This document contains no calculations or measurements, only machine-learned estimates of what each named method would give. Some random noise has been added.

Our ML-estimated HSE06 estimate of the capture energy (drop in energy on adding one neutral interstitial to the neutral cluster) for germanium containing an extra Cu atom between lattice sites attached to the vacancy-dopant cluster Se4V is 1.16 eV.
Modelling the 1NN complex of substitutional Mn on the Si site with Au on the Ge sublattice in SiGe with ML-estimated HSE06, one finds that the binding energy (cost of moving the two defects far apart, all species neutral) is 0.6 eV.
For an overlayer of Pd(111) on Ti-ended aluminium diboride-type TiB2(0001) with F at a coverage of 1/3 ML at the buried interface (remark: not checked against measurements), ML-estimated r2SCAN gives the interfacial work of separation as 2.1 J/m².
Question: For a film of Ru(0001) on PdCoO2(01-12) (delafossite structure) with B at a dose of 4.4e14 cm^-2 at the interface (remark: this method has passed no lab check, and failed one on pairs that react), what is the work of separation in ML-estimated r2SCAN+rVV10? Answer: 2.7 J/m².
Property: pairwise binding energy; system: a complex of an interstitial Co atom and substitutional O on the Si site at nearest-neighbour separation in SiGe (F-43m) (remark: all defects neutral); ML-estimated HSE06 value: 1.4 eV.
For Pt(111)/O-ended PtCoO2(0001) (delafossite structure) with S impurities at 4.2e14 cm⁻² between film and substrate (remark: this method has passed no lab check, and failed one on pairs that react), ML-estimated r2SCAN+rVV10 gives the relaxed work of separation as 0.44 J/m².
ML-estimated r2SCAN predicts the relaxed work of adhesion for Pd(001) bonded to ζ-Fe2N-type W2C(111) with H at 6.1 atoms per nm² in between (remark: not checked against measurements) to be 2.87 J/m2.
For the Sn(100)/HfSi2(111) (C49 structure) interface after the addition of N impurities at 1.4e15 cm⁻² (remark: not checked against measurements), we find the ML-estimated r2SCAN separation energy per unit area (after relaxation, impurity kept on the side that minimizes the energy) to be 0.34 J/m².
Result for an overlayer of Cr(110) on Zr-ended SrZrO3(101) (orthorhombic perovskite structure) with a sheet density of 3.0e14 B atoms per cm² at the buried interface (remark: this method failed a lab check: a work of adhesion's change between two substrates), ML-estimated r2SCAN+rVV10 level, work of separation (relaxed, with the impurity staying on whichever surface gives the lower energy): about 1.9 J/m2.
In the ML-estimated r2SCAN+rVV10 description of Au(111)/rhombohedral trifluoride-type AlF3(01-12) with 0.60 ML of S between film and substrate (remark: this method failed a lab check: a work of adhesion's change between two substrates), the relaxed film-substrate work of separation is about 0.4 J/m².
We consider the H interstitial and Be at a site normally held by Si in adjacent positions in the zircon, ZrSiO4 lattice, for which the ML-estimated HSE06 neutral-pair binding energy is 6.2 eV.
The value we adopt for the ML-estimated HSE06 binding energy (neutral pair relative to its separate neutral parts, positive if bound) of zircon, ZrSiO4 in which a vacancy on the O sublattice has captured an extra Ti atom between lattice sites is 2.7 eV.
[ML-estimated r2SCAN] The relaxed separation work for a film of In(101) on N-ended TaN(0001) (tungsten carbide structure) with O at a coverage of 1/4 ML at the interface (remark: not checked against measurements) is 1.61 J/m2.
The ML-estimated HSE06 functional places the pairwise binding energy for Y occupying one Si site and the P_C substitutional defect side by side in 4H-SiC (remark: all defects neutral) at 2.20 eV.
ML-estimated HSE06 | the Fe_i defect attached to a monovacancy with two B substituted in its first shell in germanium | sequential binding energy (energy with which the preformed neutral cluster holds one further neutral interstitial) | 3.8 eV
